However they are worded, all statements below give machine-learned estimates of the named method's results, not calculations or measurements. Some random noise has been added.

Property: relaxed work of separation; system: Al(111) bonded to N-ended antiperovskite-type Ti3AlN(001) with 2.4e14 atoms/cm² of Cl in between (remark: this method has passed no lab check, and failed one on pairs that react); estimated r2SCAN+rVV10 value: 0.99 J/m2.
The relaxed separation work obtained with estimated r2SCAN for the Ru(0001)-on-C-ended WC(0001) (tungsten carbide structure) interface carrying 6.2 atoms/nm² of H (remark: not checked against measurements) is 3.3 J/m².
For Ru-ended caesium chloride-type RuSi(111) covered first with 0.80 ML of H and then with Nb(110) (remark: not checked against measurements), we find the estimated r2SCAN relaxed adhesion energy (work per area to split the interface, minimized over which surface keeps the impurity) to be 2.65 J/m2.
Result for Cu(001) deposited over S at 0.88 monolayer coverage on SiC(11-20) (4H structure) (remark: not checked against measurements), estimated r2SCAN level, work of separation (relaxed, with the impurity staying on whichever surface gives the lower energy): 1.58 J/m².
